Estimates from a network trained on simulations (not first-principles results):

ML-HSE06 + SOC predicts that the junction between InGaAs (87.5% In) and InGaAs (50% In) grown on GaAs(110) (remark: this method failed a lab check) has a valence-band edge of In₀.₈₇₅Ga₀.₁₂₅As above that of In₀.₅Ga₀.₅As of 0.15 eV.
ML-r2SCAN on a learned potential's paths gives Ge migration by the interstitial mechanism in Sr2ZnGeN (P21/m) (path: the easiest) an activation barrier for hopping of 0.57 eV.
ML-r2SCAN meta-GGA predicts that Sc₃N₂S (P3̄m1) has an elastic shear modulus of 124 GPa.
ML-r2SCAN+rVV10 predicts that Ca5AlSe6 (C2/m) has a CBM effective mass of 1.18 mₑ.
ML-r2SCAN meta-GGA gives Ge in Cu at 500 K a free energy of solute segregation to grain boundaries of -0.39 eV.
ML-r2SCAN meta-GGA gives Ti₂Ga on top of Ge(001) an energy per unit interface area of 0.45 J m⁻².
ML-r2SCAN+rVV10 predicts that the strontium yttrium silver selenide SrYAgSe₃ (Cmcm) has a predicted band gap Eg of 1.74 eV.
ML-r2SCAN+rVV10 predicts that BeO(101̄0) (P6₃mc) covered by LiTaO₃(112̄0) (R3c) (remark: this method failed a lab check) has a work of interfacial separation of 1.55 J m⁻².
ML-r2SCAN+rVV10 predicts that amorphous Si47Y33Ba20 oxynitride with 75% N (remark: a learned potential made the glass) has a mass density ρm of 4.44 g/cm3.
ML-r2SCAN meta-GGA gives SrAg9Au3F18 (Cm) a predicted band gap Eg of 0.54 eV.
ML-r2SCAN+rVV10 predicts that PtTe₂ monolayer/Ti₂CCl₂ has an unrelaxed W_sep of 0.22 J m⁻².
ML-r2SCAN+rVV10 predicts that Si₄Te₂Se₃O₃ (P2/c) has a predicted band gap Eg of 2.17 eV.
ML-r2SCAN+rVV10 predicts that Bi₂O₂Se(112) (I4/mmm) covered by MgAg(100) (Pm3̄m) (remark: this method failed a lab check) has a work of interfacial separation of 1.59 J m⁻².
ML-r2SCAN with HSE06 band edges gives the V_{N} defect in Mg₂PN₃ (Cmc2₁) (remark: further charges may be stable) a (0/1+) donor level above the valence band of 3.32 eV.
ML-r2SCAN meta-GGA gives the molybdenum osmium silicide Mo₄OsSi₃ (I4/mcm) a bulk modulus B of 266 GPa.
ML-r2SCAN+rVV10 predicts that a-In₂O₃-SnO₂-ZnO-Nb₂O₅ (molar ratio 41.2:29.4:23.5:5.9) (remark: a learned potential made the glass) has an E of 108 GPa.
ML-r2SCAN+U+rVV10 predicts that a (001) slab of MnCuTeO₆ (C2) (from the bulk band edges) has an ionisation energy of 6.82 eV.
ML-HSE06, on the structure from r2SCAN+rVV10 predicts that SrBaS₂O₈ (P4/nmm) has a HSE06 electronic dielectric constant of 2.56.
ML-HSE06 + SOC gives the junction between InGaAs (12.5% In) and ZnSSe (62.5% Se) grown on GaAs(001) (remark: this method failed a lab check) a conduction-band edge of ZnS₀.₃₇₅Se₀.₆₂₅ above that of In₀.₁₂₅Ga₀.₈₇₅As of 0.29 eV.
ML-HSE06 hybrid DFT gives the Hᵢ defect in CaP₆ (Fddd) (remark: further charges may be stable) a (0/1+) donor level above the valence band of 1.18 eV.
an ML model of a dielectric-dependent hybrid + SOC predicts that the junction between β-Al₀.₅In₀.₂₅Ga₁.₂₅O₃ and β-AlGaO₃ grown on β-Al₀.₇₅Ga₁.₂₅O₃(010) (remark: this method failed a lab check) has a conduction-band edge of β-AlGaO₃ above that of β-Al₀.₅In₀.₂₅Ga₁.₂₅O₃ of 0.95 eV.
ML-r2SCAN with HSE06's shift predicts that a-Si₀.₆₁Mg₀.₃₉O₀.₈₆N₀.₅ (remark: a learned potential made the glass; this method failed a lab check) has a predicted Tauc-plot optical bandgap of 5.11 eV.
ML-r2SCAN on a learned potential's paths predicts that Alᵢ diffusion in titanium aluminum carbide Ti₅Al₃C₄ (P4/mbm) (path: the easiest) has an activation barrier for hopping of 0.47 eV.
ML-r2SCAN meta-GGA gives the calcium aluminum zinc oxide CaAl₄ZnO₈ (F4̄3m) a mh* of 3.8 mₑ.
ML-r2SCAN with HSE06's shift gives a-HfO₂-P₂O₅ (molar ratio 96.4:3.6) (remark: a learned potential made the glass; this method failed a lab check) a predicted Tauc-plot optical bandgap of 5.53 eV.
ML-r2SCAN+rVV10 with HSE06 band edges gives a film of AlWO₄(201̄) (C2/m) on Lu₂SiO₅(101̄) (C2/c) a valence-band edge of AlWO₄ above that of Lu₂SiO₅ of 0.94 eV.
ML-HSE06 + SOC gives the junction between InP and GaAs₀.₁₈₇₅P₀.₄₃₇₅Sb₀.₃₇₅ grown on GaAs(001) (remark: this method failed a lab check) a valence-band edge of InP above that of GaAs₀.₁₈₇₅P₀.₄₃₇₅Sb₀.₃₇₅ of -0.61 eV.
ML-r2SCAN+rVV10 with HSE06 band edges gives C2/m Ni3Sn4(20-1) on C2/m Ga2O3(100) (remark: this method failed a lab check) a Schottky barrier Φn of 0.28 eV.
ML-r2SCAN meta-GGA predicts that ZnCaGeO₄ (P4₁22) has an electronic part of the relative permittivity at the r²SCAN level of 3.65.
ML-r2SCAN meta-GGA gives the tantalum copper telluride Ta₂CuTe (P4mm) a bulk modulus B of 60 GPa.
ML-r2SCAN with HSE06's shift gives a-Te₄₈S₄₀B₁₂ (remark: a learned potential made the glass; this method failed a lab check) a predicted Tauc-plot optical bandgap of 0.79 eV.
ML-HSEsol gives ZnSiAsP (Pnnm) an E_f of -0.29 eV atom⁻¹.